Approximate values from a learned model for real and hypothetical materials

Compound, Space group, Functional, Predicted least direct gap with spin-orbit coupling [eV]
CdBeSe2, Pmn21, ML-r2SCAN+rVV10, 1.88